Estimates for ideal, clean interfaces

Task: estimate the surrogate r2SCAN+rVV10 result for InGaAs2(112) (P-4m2) [zincblende (110)] on TlI(010) (Cmcm).
Answer: W_sep 0.3 J m-2

Q: What does surrogate r2SCAN+rVV10 give for Ir(111) on Al-ended AlB2(0001) (aluminium diboride structure) (remark: this method has passed no lab check, and failed one on pairs that react)?
A: The W_sep is 5.09 J m-2.

Task: estimate the surrogate r2SCAN+rVV10 result for LaCrO3(110) (Pnma) on Ta2O5(100) (C2/c).
Answer: W_sep 1.9 J m-2

Q: What does surrogate r2SCAN+rVV10 give for WC(10-10) (P-6m2) on Ni3S2(10-11) (R32)?
A: The W_sep is 2.45 J m-2.